Machine-learning estimates, not calculations

WSe2, Au atom at an interstitial site, q = -1, bulk 2H by estimated HSE06 => energy barrier for diffusion (excluding formation) 1.23 eV
ZnSe (space group F-43m), 0 state of Ge(Zn) diffusing via V(Zn), zinc-blende by ML-r2SCAN => diffusion barrier 1.76 eV
tetragonal ZrO2, N_O + V_O complex, q = +1 by ML-r2SCAN => activation energy for migration 1.19 eV
zinc-blende CdTe, Cd-site Y with an adjacent Cd vacancy [-1] by surrogate r2SCAN => migration barrier 1.27 eV